Estimates, from a fitted model

# ML-estimated thermal conductivity [W/(cm K)]; ML-estimated volume per atom [Å³]; ML-estimated shear modulus [GPa]; ML-estimated fusion temperature [K]; ML-estimated formation energy [eV per atom]
YbPtAs, 0.060 19.51 39 1746 -1.17
KGeIn, 0.0271 30.2 18 872 -0.26
Sc(Al$_{2}$Ni)$_{4}$, 0.294 14.29 80 1557 -0.57
CsInGe$_{2}$Te$_{6}$, 0.00500 36.3 9 837 -0.42
CuCo$_{0.26}$Sn$_{1.74}$S$_{4}$, 0.0120 20.5 27 1039 -0.50
Ca$_{2}$MgTeO$_{6}$, 0.0362 11.65 80 2196 -2.66
Cu$_{2}$Ge, 0.58 13.33 40 939 -0.03
BaYPbS$_{3}$F, 0.0101 24.2 30 1537 -2.22